Estimated by a model fitted to DFT

Within ML-predicted r²SCAN+rVV10, Cmcm NbB(010) on R-3m RbPrSe2(10-14) (remark: this method failed a lab check: work of separation) is found to have an interfacial work of separation of 1.49 J/m2.